Properties predicted by machine learning.

Task: estimate the ML-r2SCAN result for amorphous YSiOxNy (Y:Si = 54:46, O:N = 64:36) (remark: a learned potential made the glass).
Answer: formation energy -2.69 eV/atom

Task: estimate the ML-r2SCAN result for amorphous SiMgYZrOxNy (Si:Mg:Y:Zr = 46:39:10:5, O:N = 72:28) (remark: a learned potential made the glass).
Answer: formation energy -2.49 eV/atom